Estimated by a model fitted to DFT

At the estimated r2SCAN+rVV10 level, CaHBr(001) [P4/nmm] deposited on WS₂(0001) [P6₃/mmc] shows a work of separation of 0.2 J/m².

According to estimated r2SCAN+rVV10, CaF₂(111) [Fm3̄m] deposited on BaCu₄S₃(010) [Cmcm] has a work of separation of 0.4 J/m².

At the estimated r2SCAN+rVV10 level, CuGaSe₂(110) [I4̄2d] deposited on AlGaAs₂(100) [P4̄m2] [zincblende (110)] shows a work of separation of 1.5 J/m².

At the estimated r2SCAN+rVV10 level, RuAl(110) on ZnTiO3(0001) (ilmenite structure) (remark: this method failed a lab check: a work of adhesion's change between two substrates) shows a work of separation of 1.3 J/m².

According to estimated r2SCAN+rVV10, Pbca ZnAs(010) on Pnma LaRhO3(001) has a work of separation of 1.7 J/m².

According to estimated r2SCAN+rVV10, the orthorhombic perovskite-structured LaInO₃(001)–Ti(0001) interface (remark: this method failed a lab check: a work of adhesion's change between two substrates) has a work of separation of 4.2 J/m².

According to estimated r2SCAN+rVV10, Nb₃Sn(111) [Pm3̄n] deposited on Ti(0001) [P6₃/mmc] has a work of separation of 4.1 J/m².

According to estimated r2SCAN+rVV10, Gd₂BiO₂(001) [I4/mmm] deposited on TiAl(110) [P4/mmm] has a work of separation of 3 J/m².

At the estimated r2SCAN+rVV10 level, P6/mmm YGa2(11-20) on P6222 TaGe2(10-11) shows a work of separation of 2.4 J/m².

At the estimated r2SCAN+rVV10 level, B₆O(011̄2) [R3̄m] deposited on TeO₃(011̄2) [R3̄c] shows a work of separation of 5.8 J/m².

According to estimated r2SCAN+rVV10, CoSn₂(100) [I4/mcm] deposited on ScPd₃(111) [Pm3̄m] has a work of separation of 2.4 J/m².

At the estimated r2SCAN+rVV10 level, Pnma SrIn2O4(100) on P63/mmc WSe2(0001) shows a work of separation of 0.4 J/m².